crystal & space group & system & functional & remark & result \\
\hline
P63/mmc Mg(0001) on I4/mcm Ba3SiO5(112) & - & - & ML-r2SCAN+rVV10 with HSE06 band edges & this method failed a lab check & n-type SBH 3.3 eV \\
La$_3$Cu$_4$Ag$_4$ & Immm & - & ML-r2SCAN & - & bulk modulus 73 GPa \\
CaBi$_2$O$_4$ & C2/m & - & ML-r2SCAN+rVV10 & - & predicted electronic band gap 2.3 eV \\
Sc3ZnIn3F14 & P4/nmm & at 300 K & ML-r2SCAN & - & isotopically pure lattice thermal conductivity 0.8 W/mK \\
melt-quenched amorphous SiYON (27.3 at.% Si, 11.7 at.% Y, 38.4 at.% O and 22.6 at.% N) & - & - & ML-r2SCAN+rVV10 & a learned potential made the glass & modulus of elasticity 124 GPa \\
MgNb(MnO$_3$)$_2$ & R$\bar{3}$ & - & ML-r2SCAN & - & hole mass 5 m_e \\
amorphous Si62W38 oxynitride with 50% N & - & - & ML-r2SCAN & a learned potential made the glass & total dielectric constant (electronic + ionic) 10 \\
InAs/GaAs on AlAs0.0625P0.9375(001) & - & - & ML-HSE06+SOC & this method failed a lab check & barrier height for electrons going from the first layer to the second layer 0.8 eV \\
Hf7Ti8GeO32 & Fmmm & (001) surface & ML-r2SCAN & - & surface energy 1.2 J/m^2 \\
CrGeN & Cmmm & neutral vacant N site (VN), N-rich chemical potentials & ML-r2SCAN & - & formation energy E$_f$ 1.6 eV \\
Mo$_2$IrAgO$_8$ & Cm & for T = 300 K & ML-r2SCAN & - & isotopically pure lattice thermal conductivity 1.7 W/mK \\
junction between CdSeTe (68.75% Te) and In$_{0.4375}$Al$_{0.5625}$As$_{0.75}$Sb$_{0.25}$ (substrate: GaSb(001)) & - & - & ML-HSE06+SOC & this method failed a lab check & barrier height for holes going from the first layer to the second layer -0.2 eV \\